Learned estimates of DFT results for possibly hypothetical materials

With ML-r²SCAN+rVV10 with HSE06 band edges, we obtain for SiO2(100) [P4_12_12] on SiC(110) [F-43m] a valence band offset (SiO2 relative to SiC) of -2.55 eV.
With ML-r²SCAN+rVV10 with HSE06 band edges, we obtain for cubic LuPd(110) on a rock-salt MgO(100) substrate (remark: this method failed a lab check) an n-type Schottky barrier height of 2.11 eV.